Machine-learning estimates, not calculations

Formula & Theory & Remark & Work of separation [J/m²] \\
\hline
CaAg(010) covered by FeAl$_3$Si$_2$(100) & surrogate r²SCAN+rVV10 & - & 1.69 \\
cubic ZnS(110) covered by LuRh$_2$(110) & surrogate r²SCAN+rVV10 & this method failed a lab check: work of separation & 1.83 \\